Estimated by a model fitted to DFT

| compound | method | remark | ideal work of separation [J/m²] |
|---|---|---|---|
| rhombohedral Ni3Se2(01-12)/anti-bixbyite Mg3P2(110) junction | ML-r2SCAN+rVV10 | this method failed a lab check: work of separation | 1.28 |
| cubic Cu3Au(100)/cubic Cs2TeBr6(100) junction | ML-r2SCAN+rVV10 | this method failed a lab check: work of separation | 0.39 |
| Fd-3m LaPt2(100) on Fm-3m Rh(110) | ML-r2SCAN+rVV10 | - | 3.81 |
| Pnma NiSi(001) on P63/mmc CaIn2P2(0001) | ML-r2SCAN+rVV10 | this method failed a lab check: work of separation | 1.96 |
| rhombohedral NiS(02-21)/zinc-blende BeTe(110) junction | ML-r2SCAN+rVV10 | this method failed a lab check: work of separation | 0.68 |
| hexagonal NbN(10-12)/cubic NbO(100) junction | ML-r2SCAN+rVV10 | - | 4.79 |
| hexagonal La(0001)/hexagonal Li3As(10-10) junction | ML-r2SCAN+rVV10 | this method failed a lab check: work of separation | 0.92 |
| fcc Pt(111)/cubic Rb2SnCl6(110) junction | ML-r2SCAN+rVV10 | this method failed a lab check: work of separation | 0.49 |
| Fm-3m VN(100) on F-43m CuI(100) | ML-r2SCAN+rVV10 | this method failed a lab check: work of separation | 0.76 |
| Ce(001) on Si-ended V3Si(111) (A15 structure) | ML-r2SCAN+rVV10 | this method has passed no lab check, and failed one on pairs that react | 3.2 |
| C40 NbGe2(10-10)/hexagonal TaSi2(10-10) junction | ML-r2SCAN+rVV10 | - | 4 |
| tetragonal Sn(110)/rhombohedral LiPb(11-20) junction | ML-r2SCAN+rVV10 | - | 0.89 |
| spinel MgSc2S4(110)/cubic SrZrO3(110) junction | ML-r2SCAN+rVV10 | - | 1.33 |
| tetragonal TiAl3(001)/tetragonal Sr3Ti2O7(001) junction | ML-r2SCAN+rVV10 | this method failed a lab check: work of separation | 2.08 |
| cubic YPt3(100)/hexagonal Zn(0001) junction | ML-r2SCAN+rVV10 | - | 3.32 |
| tetragonal TiAl3(101)/cubic K2Pt(111) junction | ML-r2SCAN+rVV10 | this method failed a lab check: work of separation | 1.89 |